Every entry in this file is a machine-learned estimate of what the listed functional would return, not a calculated or measured result. Some random noise has been added.

Using ML-HSE06, we find that the cluster binding energy (isolated neutral vacancy and dopants minus the neutral cluster) for the TeC3V complex in silicon is 5.0 eV.
The ML-HSE06 value of the binding energy of the added interstitial for the defect in silicon made by adding the N interstitial to the vacancy-centred Se2V cluster (remark: all defects neutral) is 3.0 eV.
Entry for the nearest-neighbour pair of the Se_Si substitutional defect and substitutional Sb on the Si site in SiGe (F-43m): ML-HSE06 defect binding energy (pair and separate parts all uncharged, positive means bound) = 0.1 eV.
The ML-HSE06 result for the pair binding energy of the nearest-neighbour pair of substitutional O on the Ge site and Ni on a host lattice site in Ge (remark: all defects neutral) is 1.08 eV.
With the ML-HSE06 functional, the total binding energy (energy released on assembling the neutral cluster from isolated neutral defects) for the dopant-decorated vacancy SBe3V in Ge works out to about 4.1 eV.
The ML-HSE06 functional places the pair binding energy (energy of the isolated neutral defects minus that of the neutral pair) for Mn at an interstitial site and the Sr_Si substitutional defect side by side in silicon at 2.7 eV.
Result for a defect pair in Ge (Fd-3m) with S at an interstitial site next to Na on the Ge sublattice, ML-HSE06 level, binding energy (drop in energy from two distant neutral defects to one neutral pair): 2.6 eV.
This section concerns the nearest-neighbour pair of Cr at a site normally held by Ge and one Al atom in place of a host Ge atom in SiGe, whose neutral-state binding energy in ML-HSE06 is 0.4 eV.
For one Na atom in an interstitial position attached to a dopant-vacancy complex of composition Ga2V in Ge (Fd-3m), we find the ML-HSE06 attachment energy (one extra neutral interstitial joining a neutral cluster, positive if bound) to be about 1.73 eV.
ML-HSE06 | an interstitial Ni atom trapped by the vacancy-centred N3V cluster in Ge | interstitial trapping energy (energy before capture minus energy after, neutral charge states throughout) | 1.76 eV
This section concerns H at an interstitial site trapped by the dopant-decorated vacancy Te4V in germanium (remark: all defects neutral), whose interstitial-to-cluster binding energy in ML-HSE06 is 1.2 eV.
